Output of a DFT surrogate for possibly hypothetical materials (not calculations)

GeTaN3 [R-3]
functional: ML-r2SCAN
real part of the refractive index: 3.0

PtTl2Br4 [P4/mmm]
functional: ML-HSE06
real part of the refractive index: 2.0

RuNiLi4O6 [C2]
functional: ML-HSE06
real part of the refractive index: 2.3

ZnCd5O6 [C2/m]
functional: ML-r²SCAN0, of the electrons alone, at long wavelengths
real part of the refractive index: 2.2